La4Bi2S9 in Cm by ML-r²SCAN+rVV10 shifted to the HSE06 gap -> real part of the complex refractive index at 589 nm 3.10
C12H8Br2MnN4 in Pnnm by ML-r²SCAN+rVV10 shifted to the HSE06 gap -> birefringence Δn at long wavelengths 0.30
Sc2O3N4 in P-3m1 by ML-r²SCAN -> ratio of bulk modulus to shear modulus 3.23
Sc3Cu6Te7 in P4/mmm by ML-r²SCAN -> transverse speed of sound 2.04 km/s